{"formula": "magnesium scandium sulfide", "sg": "Cmcm", "xc": "ML-r2SCAN meta-GGA", "magnetic moment per atom [μB/atom]": 0.000}
{"formula": "Ge5S8", "sg": "F-43m", "xc": "ML-r²SCAN+rVV10", "magnetic moment per atom [μB/atom]": 0.000}
{"formula": "AgSr2N", "sg": "Cmcm", "xc": "ML-r2SCAN meta-GGA", "magnetic moment per atom [μB/atom]": 0.000}
{"formula": "Tl3NpTe4", "sg": "P2/c", "xc": "ML-r²SCAN+rVV10", "magnetic moment per atom [μB/atom]": 0.000}
{"formula": "GaZnMgLiSe4", "sg": "I-4", "xc": "ML-HSE06+D3", "magnetic moment per atom [μB/atom]": 0.000}
{"formula": "Fe2VO8As", "sg": "Pmmn", "xc": "ML-r²SCAN+U", "magnetic moment per atom [μB/atom]": 0.000}
{"formula": "FeCo2BeSi2", "sg": "Cmmm", "xc": "ML-GGA-PBEsol", "magnetic moment per atom [μB/atom]": 0.000}
{"formula": "Na3MgAg2O6", "sg": "P21/m", "xc": "ML-r2SCAN meta-GGA", "magnetic moment per atom [μB/atom]": 0.001}